Estimates for ideal, clean interfaces

When I4/mmm Ca4P2O(001) on P-3m1 BaMg2P2(0001) is calculated with ML-estimated r2SCAN+rVV10, the work of separation is 0.91 J/m².
When P6422 TaSi2(10-11) on I4/mcm Ta2B(101) is calculated with ML-estimated r2SCAN+rVV10, the work of separation is 4.57 J/m².